Within an ML model of a dielectric-dependent hybrid + spin-orbit coupling, the silver niobate/Sr0.5Pb0.5Hf0.25Ti0.75O3 heterojunction, strained to SrTiO3 (001) (remark: this method failed a lab check) is found to have an electron barrier from AgNbO3 into Sr0.5Pb0.5Hf0.25Ti0.75O3 of 0.6 eV.
BeHfS7SrTm2 in P-1 was studied in ML-HSE06, where its high-frequency dielectric constant equals 5.5.
In2Pd in Fd-3m was studied in ML-r2SCAN, where its electrical resistivity at 300 K equals 16 uOhm cm.
Within ML-r2SCAN+rVV10, Cl2OTa in Pmmn (temperature: 300) is found to have an isotopically pure average lattice thermal conductivity at 300 K (r2SCAN, BTE) of 10 W/(m K).
Within an ML model of a learned potential, amorphous Si79Sr21 oxynitride with 19% N is found to have a mass density of 2.9 g/cm^3.
The Br(S) defect in C5H9N3S in P-1 was studied in ML-HSE06 (remark: further charges may be stable), where its acceptor ionization energy (0/-) equals 2.2 eV.
CsRb2YTe3 in C2/m was studied in ML-HSEsol, where its E_f equals -1.4 eV per atom.
non-crystalline Si26.5Ta5.8O67.6 was studied in ML-r2SCAN with HSE06's shift (remark: a learned potential made the glass; this method failed a lab check), where its predicted optical band gap (Tauc) equals 5.6 eV.